{"formula": "Au12Ca", "sg": "I4/mmm, no. 139", "xc": "ML-DFT (r2SCAN)", "atomisation energy per atom [eV atom⁻¹]": 3.53}
{"formula": "CdMgS4Zn2", "sg": "I422, no. 97", "case": "300 K", "xc": "ML-r²SCAN+rVV10", "90% thermal conductivity accumulation frequency [cm^-1]": 90}
{"formula": "CeF7Hf", "sg": "P21, no. 4", "xc": "ML-r²SCAN+U shifted to the HSE06 gap", "lowest photon energy with direct absorption coefficient α_dir ≥ 10 μm⁻¹ [eV]": 8.93}
{"formula": "OIn6Ga2", "sg": "C2/m", "xc": "ML-DFT (r2SCAN)", "width of the photon-energy range with hyperbolic dispersion [eV]": 0.000}
{"formula": "S3TiTl2", "sg": "Pnma, no. 62", "xc": "ML-DFT (r2SCAN)", "binding energy of the electron polaron [meV]": 72}
{"formula": "Ti15TcS32", "sg": "Cm", "xc": "ML-DFT (r2SCAN)", "ρ [g/cm³]": 3.19}
{"formula": "La3SbO7", "sg": "C2", "xc": "ML-r²SCAN+U", "estimated minimum direct band gap [eV]": 3.80}
{"formula": "Sc5Ni2", "sg": "C2/c", "xc": "ML-DFT (r2SCAN)", "lowest plasma frequency ω_p [eV]": 1.46}